Output of a DFT surrogate (not simulated directly).

compound  symmetry  system  theory  remark  result
Hf3Ge2 in contact with diamond(110)  -  -  ML-r2SCAN with HSE06 band edges  this method failed a lab check  electron injection barrier 4.31 eV
Li3I2Cl  Cmc21  (310) surface  ML-r2SCAN+rVV10  -  surface energy γ 0.26 J/m2
junction between ZnxCd1−xSe (x = 0.3125) and Zn0.375Cd0.125Mg0.5Se, (001) orientation, at the in-plane lattice constant of GaP  -  -  ML-HSE06+SOC  this method failed a lab check  electron barrier from Zn0.3125Cd0.6875Se into Zn0.375Cd0.125Mg0.5Se 0.59 eV
non-crystalline Mg–Si–Sn–O (31.6 at.% Mg, 7 at.% Si, 5.3 at.% Sn and 56.1 at.% O)  -  -  ML-DFT (r2SCAN)  a learned potential made the glass  ε(0) 10.1
GaMgRh  I-4  -  ML-DFT (r2SCAN)  -  free-carrier plasma frequency 3.70 eV
non-crystalline Si–Y–O–N (22.9 at.% Si, 15.3 at.% Y, 48.2 at.% O and 13.6 at.% N)  -  -  ML-r2SCAN+rVV10  a learned potential made the glass  E 109 GPa
tetragonal CaGeO3 (calcium metagermanate)  I4_1/a, #88  Al dopant on a Ge site  ML-r2SCAN with HSE06 band edges  further charges may be stable  (0/−1) thermodynamic transition level above the valence band edge 1.24 eV
triclinic Mn3Zn2Pb3S8  P1, #1  -  ML-r2SCAN+rVV10  -  E_form -0.82 eV atom⁻¹
amorphous Ti0.8Be0.2Se1.8 on 4H-SiC  -  -  ML-r2SCAN with hybrid band edges  a learned potential made the glass; this method failed a lab check  conduction band discontinuity (Ti0.8Be0.2Se1.8 relative to 4H-SiC) 0.14 eV
trigonal BiIn3Te6  P-31c, #163  Bi diffusing interstitially, ion charge: 1, path: the easiest  ML-r2SCAN+rVV10 on a learned potential's paths  -  barrier height for migration 0.92 eV
Y2CoZnGa4  Amm2  -  ML-DFT (r2SCAN)  -  predicted energy gap 0.00 eV
tetragonal YMnFeSi2  I4/m, #87  -  ML-DFT (r2SCAN)  -  G 77 GPa
IrO2 in contact with ZnO(0001)  -  -  ML-r2SCAN with HSE06 band edges  this method failed a lab check  electron injection barrier 1.21 eV
monoclinic ScHf3Se8(10-1)  C2/m, #12  -  ML-r2SCAN+rVV10  -  surface energy γ 0.39 J/m2
orthorhombic Li2PdO2  Immm, #71  O monovacancy  ML-hybrid DFT (HSE06)  further charges may be stable  (+1/0) thermodynamic transition level above the valence band edge 0.59 eV
cubic Bi6GaO8  Fm-3m, #225  neutral O monovacancy, oxygen-rich environment  ML-DFT (r2SCAN)  -  formation energy E_f 2.20 eV
K12Al4Te3S9  P21/c  -  ML-hybrid DFT (HSE06)  -  predicted energy gap 3.33 eV
RbPaV2O7  P4/mmm  O on V's site, in the growth that favours it most  ML-r2SCAN with HSE06 band edges  further charges may be stable  formation energy for EF in the middle of the band gap 3.45 eV
AuCu3 in contact with N-terminated diamond(001)  -  -  ML-r2SCAN with HSE06 band edges  this method failed a lab check  electron injection barrier 3.30 eV
triclinic C22H28Cd3N2O14P2(01-1)  P-1, #2  from the bulk band edges  ML-r2SCAN+U  -  ionization energy 6.49 eV
non-crystalline Hf–Nb–O (29.9 at.% Hf, 3 at.% Nb and 67.2 at.% O)  -  -  ML-DFT (r2SCAN)  a learned potential made the glass  ε(0) 19.8
a-ZrO2/Rh3Au interface, with 7 interfacial O atoms per nm²  -  -  ML-DFT (r2SCAN)  a learned potential made the glass; this method failed a lab check  effective work function 5.94 eV
PdGa2Se4  I4/m  -  ML-r2SCAN+rVV10  -  E_form -0.55 eV atom⁻¹
TiNiSn(110) (F-43m) on WSe2(0001) (P6_3/mmc), fit 2  -  -  ML-r2SCAN+rVV10  this method failed a lab check  work of separation 0.73 J/m2
Li3LaAs2  Pmn21  temperature: 300  ML-r2SCAN+rVV10  -  lattice contribution to the thermal conductivity at 300 K (directional average, single isotope per element, r2SCAN + BTE) 2.77 W/mK
triclinic Bi4Np2O11(001)  P-1, #2  from the bulk band edges  ML-hybrid DFT (HSE06)  -  ionization energy 6.05 eV
orthorhombic MoAs2 (molybdenum diarsenide)  Cmc2_1, #36  (010) slab  ML-DFT (r2SCAN)  -  electron work function 4.83 eV
Cs2CdBiRhF12  P-4m2  -  ML-r2SCAN+rVV10  -  E_form -2.33 eV atom⁻¹
Al5C3N(0001) (P6_3/mmc) on Si3Ge(110) (P-4m2) [diamond structure (100)]  -  -  ML-r2SCAN+rVV10  this method failed a lab check  work of separation 1.04 J/m2
R-3m LaCuO2(01-12) on I4/mcm SrS2(112), fit 4  -  -  ML-r2SCAN+rVV10 with HSE06 band edges  -  hole barrier from LaCuO2 into SrS2 -1.31 eV
PtSb(10-11) (P6_3/mmc) deposited on Bi2Al4O9(010) (Pbam)  -  -  ML-r2SCAN+rVV10 with HSE06 band edges  this method failed a lab check  electron injection barrier 1.31 eV
R-3 MgTiO3(0001) on R-3m Bi2Te2S(0001)  -  -  ML-r2SCAN+rVV10 with HSE06 band edges  -  hole barrier from MgTiO3 into Bi2Te2S -1.36 eV